Learned estimates of DFT results for materials that may not exist:

Sc2Nb4CoB7 in Pm, #6 was studied in ML-DFT (r2SCAN), where its predicted electronic band gap equals 0.00 eV.

Within ML-r²SCAN+rVV10, IrCl4F6 in P21/c, #14 is found to have a predicted electronic band gap of 0.09 eV.

Within ML-r²SCAN+rVV10, LiCr5Te8 in F-43m, #216 is found to have a predicted electronic band gap of 0.00 eV.

In8Co3Tc2Ni in P-62m, #189 was studied in ML-DFT (r2SCAN), where its predicted electronic band gap equals 0.00 eV.

K9Mn3FeBr8Cl9 in P21, #4 was studied in ML-r²SCAN+U+rVV10, where its predicted electronic band gap equals 2.49 eV.

Within ML-DFT (r2SCAN), BaRa2Hf3P6O24 in P-3m1, #164 is found to have a predicted electronic band gap of 5.53 eV.

SrAgTe4As5 in Cm, #8 was studied in ML-DFT (r2SCAN), where its predicted electronic band gap equals 0.00 eV.

Within ML-DFT (r2SCAN), La3Fe2Ga2N3 in I4/mmm, #139 is found to have a predicted electronic band gap of 0.00 eV.

LaPd4Au in Cmmm, #65 was studied in ML-r²SCAN+rVV10, where its predicted electronic band gap equals 0.00 eV.

Within ML-DFT (r2SCAN), Y3HfIr4 in P4/mmm, #123 is found to have a predicted electronic band gap of 0.00 eV.

Within ML-DFT (r2SCAN), Ni3CuZn2 in P4/mmm, #123 is found to have a predicted electronic band gap of 0.00 eV.

Na6SrCaFe4(PO4)6 in R-3, #148 was studied in ML-r²SCAN+U, where its predicted electronic band gap equals 3.15 eV.

Within ML-DFT (r2SCAN), Ca4ZnCu8AgSn6 in P-4m2 is found to have a predicted electronic band gap of 0.00 eV.

CuIrP2 in P4/mmm, #123 was studied in ML-DFT (r2SCAN), where its predicted electronic band gap equals 0.00 eV.

CaAu2ZnGe in I-4m2, #119 was studied in ML-DFT (r2SCAN), where its predicted electronic band gap equals 0.00 eV.

Within ML-DFT (r2SCAN), ScMnNi2Al4 in Amm2, #38 is found to have a predicted electronic band gap of 0.00 eV.